{"formula": "(10-14)-oriented rhombohedral BaK2O2 surface", "sg": "No. 166", "case": "from the bulk band edges", "xc": "ML-HSE06", "IP [eV]": 3.10}
{"formula": "(10-1)-oriented monoclinic In3Se6ThV2 surface", "sg": "No. 12", "case": "from the bulk band edges", "xc": "ML-HSE06", "IP [eV]": 4.43}
{"formula": "K3Ba4NaNi2Se4O4", "sg": "Cmme", "case": "(001) surface, from the bulk band edges", "xc": "ML-HSE06", "IP [eV]": 3.11}
{"formula": "(110)-oriented orthorhombic Cd2GeO5 surface", "sg": "No. 44", "case": "from the bulk band edges", "xc": "ML-r²SCAN", "IP [eV]": 6.45}
{"formula": "(131)-oriented orthorhombic O4OsSc surface", "sg": "No. 65", "case": "from the bulk band edges", "xc": "ML-HSE06", "IP [eV]": 6.65}
{"formula": "(310)-oriented orthorhombic Ag2O3Si surface", "sg": "No. 36", "case": "from the bulk band edges", "xc": "ML-r²SCAN", "IP [eV]": 6.00}
{"formula": "(11-20)-oriented rhombohedral LaO8Ta2Y surface", "sg": "No. 160", "case": "from the bulk band edges", "xc": "ML-r²SCAN", "IP [eV]": 6.63}
{"formula": "(100)-oriented monoclinic BiO5PPb surface", "sg": "No. 4", "case": "from the bulk band edges", "xc": "ML-HSE06", "IP [eV]": 6.67}
{"formula": "(01-15)-oriented rhombohedral AlInO4Zn surface", "sg": "No. 160", "case": "from the bulk band edges", "xc": "ML-r²SCAN", "IP [eV]": 6.41}
{"formula": "(001)-oriented orthorhombic BaBeCl4 surface", "sg": "No. 62", "case": "from the bulk band edges", "xc": "ML-HSE06", "IP [eV]": 8.60}
{"formula": "(110)-oriented monoclinic CsCuFO4S surface", "sg": "No. 15", "case": "from the bulk band edges", "xc": "ML-r²SCAN", "IP [eV]": 6.10}
{"formula": "(20-1)-oriented monoclinic BaO6Ti2Zn surface", "sg": "No. 15", "case": "from the bulk band edges", "xc": "ML-HSE06", "IP [eV]": 7.32}